{"compound": "lead sulphide (PbS)", "space_group": "Fm-3m", "system": "sulfur-site bromine (BrS)", "method": "ML-r2SCAN+rVV10 with HSE06 band edges", "remark": "further charges may be stable", "transition level ε(1+/0) measured from the VBM [eV]": 0.81}
{"compound": "Ca₂BeN₂", "space_group": "C2/m", "system": "nitrogen-site boron (BN)", "method": "ML-r2SCAN with HSE06 band edges", "remark": "further charges may be stable", "transition level ε(1+/0) measured from the VBM [eV]": 0.79}
{"compound": "Rb₂Mg₁₃Cd₃SiTe₁₇Se₂", "space_group": "C2", "system": "tellurium-site chromium (CrTe)", "method": "ML-HSE06 hybrid DFT", "remark": "further charges may be stable", "transition level ε(1+/0) measured from the VBM [eV]": 0.80}
{"compound": "tetragonal KBH4", "system": "Tm on K's site", "method": "ML-r2SCAN with HSE06 band edges", "remark": "further charges may be stable; 4f levels left out", "transition level ε(1+/0) measured from the VBM [eV]": 6.16}
{"compound": "BaYMnS4", "space_group": "P-1", "system": "Mn on S's site", "method": "ML-r2SCAN+rVV10 with HSE06 band edges", "remark": "further charges may be stable", "transition level ε(1+/0) measured from the VBM [eV]": 1.25}
{"compound": "aluminium nitride (AlN)", "space_group": "P6₃mc", "system": "aluminum-site cobalt (CoAl)", "method": "ML-r2SCAN meta-GGA", "remark": "further charges may be stable", "transition level ε(1+/0) measured from the VBM [eV]": 1.07}
{"compound": "InGa7As8", "space_group": "F-43m", "system": "Sn on In's site", "method": "ML-r2SCAN with HSE06 band edges", "remark": "further charges may be stable", "transition level ε(1+/0) measured from the VBM [eV]": 1.07}
{"compound": "tungstic oxide (WO₃)", "space_group": "Ama2", "system": "tungsten-site vacancy (VW)", "method": "ML-r2SCAN+rVV10 with HSE06 band edges", "remark": "further charges may be stable", "transition level ε(1+/0) measured from the VBM [eV]": 1.05}
{"compound": "Cu₂Al₂SeS₃", "space_group": "C2", "system": "copper-site nickel (NiCu)", "method": "ML-r2SCAN with HSE06 band edges", "remark": "further charges may be stable", "transition level ε(1+/0) measured from the VBM [eV]": 0.77}
{"compound": "MgCdSn2As4", "space_group": "I-4", "system": "Sm on Cd's site", "method": "ML-r2SCAN+rVV10 with HSE06 band edges", "remark": "further charges may be stable; 4f levels left out", "transition level ε(1+/0) measured from the VBM [eV]": 0.83}
{"compound": "Ca₂(Se₂O₅)(SeO₃)", "space_group": "P-1", "system": "oxygen-site chlorine (ClO)", "method": "ML-HSE06 hybrid DFT", "remark": "further charges may be stable", "transition level ε(1+/0) measured from the VBM [eV]": 2.50}
{"compound": "Al₈SbAs₇", "space_group": "F-43m", "system": "aluminum-site silicon (SiAl)", "method": "ML-HSE06 hybrid DFT", "remark": "further charges may be stable", "transition level ε(1+/0) measured from the VBM [eV]": 1.60}
{"compound": "B₃₅As₇C₁₇", "space_group": "I-42d", "system": "carbon-site tellurium (TeC)", "method": "ML-HSE06 hybrid DFT", "remark": "further charges may be stable", "transition level ε(1+/0) measured from the VBM [eV]": 1.79}
{"compound": "LaBiCu₂O₂Se₂", "space_group": "P4mm", "system": "lanthanum-site cerium (CeLa)", "method": "ML-DD-RSH-CAM", "remark": "further charges may be stable", "transition level ε(1+/0) measured from the VBM [eV]": 0.59}
{"compound": "NbAg₃Te₂Se₂", "space_group": "Cmc2₁", "system": "silver-site strontium (SrAg)", "method": "ML-r2SCAN+rVV10 with HSE06 band edges", "remark": "further charges may be stable", "transition level ε(1+/0) measured from the VBM [eV]": 1.09}
{"compound": "tin(IV) oxide (SnO₂)", "space_group": "Pbcn", "system": "hydrogen at an interstitial site (Hᵢ)", "method": "ML-r2SCAN with HSE06 band edges", "remark": "further charges may be stable", "transition level ε(1+/0) measured from the VBM [eV]": 3.11}
{"compound": "ZnCd₂S₃", "space_group": "Cc", "system": "cadmium-site indium (InCd)", "method": "ML-r2SCAN+rVV10 with HSE06 band edges", "remark": "further charges may be stable", "transition level ε(1+/0) measured from the VBM [eV]": 2.38}
{"compound": "Hf₂SiN₄", "space_group": "Pca2₁", "system": "antisite nitrogen on the hafnium sublattice (NHf)", "method": "ML-HSE06 hybrid DFT", "remark": "further charges may be stable", "transition level ε(1+/0) measured from the VBM [eV]": 0.72}
{"compound": "Mg₁₆Sn₈Ge₈SbP₃₁", "space_group": "P1", "system": "tin-site vacancy (VSn)", "method": "ML-HSE06 hybrid DFT", "remark": "further charges may be stable", "transition level ε(1+/0) measured from the VBM [eV]": 0.49}
{"compound": "Mg₃ZnO₄", "space_group": "Cm", "system": "oxygen-site nitrogen (NO)", "method": "ML-HSE06 hybrid DFT", "remark": "further charges may be stable", "transition level ε(1+/0) measured from the VBM [eV]": 0.75}
{"compound": "Sc₃WN₅", "space_group": "C2/m", "system": "nitrogen-site vacancy (VN)", "method": "ML-r2SCAN with HSE06 band edges", "remark": "further charges may be stable", "transition level ε(1+/0) measured from the VBM [eV]": 1.85}
{"compound": "TlCuCd₂Sb₂S₆", "space_group": "P3", "system": "copper-site vacancy (VCu)", "method": "ML-HSE06 hybrid DFT", "remark": "further charges may be stable", "transition level ε(1+/0) measured from the VBM [eV]": 0.12}
{"compound": "dibarium titanate (Ba₂TiO₄)", "space_group": "P2₁/c", "system": "oxygen-site chlorine (ClO)", "method": "ML-HSE06 hybrid DFT", "remark": "further charges may be stable", "transition level ε(1+/0) measured from the VBM [eV]": 4.35}
{"compound": "La₆YErSe₁₂", "space_group": "P-1", "system": "lanthanum self-interstitial (Laᵢ)", "method": "ML-r2SCAN+rVV10 with HSE06 band edges", "remark": "further charges may be stable; 4f levels left out", "transition level ε(1+/0) measured from the VBM [eV]": 2.24}
{"compound": "Al3SbTe2Se", "space_group": "Cmc21", "system": "F on Te's site", "method": "ML-HSE06 hybrid DFT", "remark": "further charges may be stable", "transition level ε(1+/0) measured from the VBM [eV]": 1.19}
{"compound": "Cd₄Te₃S", "space_group": "P-3m1", "system": "antisite tellurium on the cadmium sublattice (TeCd)", "method": "ML-HSE06 hybrid DFT", "remark": "further charges may be stable", "transition level ε(1+/0) measured from the VBM [eV]": 0.31}
{"compound": "HgRh₂Se₄", "space_group": "Fd-3m", "system": "rhodium self-interstitial (Rhᵢ)", "method": "ML-HSE06 hybrid DFT", "remark": "further charges may be stable", "transition level ε(1+/0) measured from the VBM [eV]": 0.79}
{"compound": "AgBi₂Se₃Cl", "space_group": "P2₁/m", "system": "silver-site gadolinium (GdAg)", "method": "ML-HSE06 hybrid DFT", "remark": "further charges may be stable; 4f levels left out", "transition level ε(1+/0) measured from the VBM [eV]": 1.12}
{"compound": "CuAlSnO₄", "space_group": "I-4", "system": "antisite tin on the copper sublattice (SnCu)", "method": "ML-HSE06 hybrid DFT", "remark": "further charges may be stable", "transition level ε(1+/0) measured from the VBM [eV]": 1.44}
{"compound": "BaSe", "space_group": "Fm-3m", "system": "La on Ba's site", "method": "ML-r2SCAN+rVV10 with HSE06 band edges", "remark": "further charges may be stable", "transition level ε(1+/0) measured from the VBM [eV]": 2.77}
{"compound": "Cu₂CdSiSe₂S₂", "space_group": "C2", "system": "cadmium-site palladium (PdCd)", "method": "ML-DD-RSH-CAM", "remark": "further charges may be stable", "transition level ε(1+/0) measured from the VBM [eV]": 0.58}
{"compound": "GeSiSe", "space_group": "P2₁", "system": "germanium-site vacancy (VGe)", "method": "ML-r2SCAN with HSE06 band edges", "remark": "further charges may be stable", "transition level ε(1+/0) measured from the VBM [eV]": 0.07}